Estimated by a model fitted to DFT

formula & functional & ideal work of separation [J m⁻²] \\
\hline
Bi2Al4O9(100) [Pbam]/TlBr(100) [Pm-3m] interface & surrogate r²SCAN+rVV10 & 0.65 \\
I4/mcm Ta2B(001) on C2/m CoGe(001) & surrogate r²SCAN+rVV10 & 4.84 \\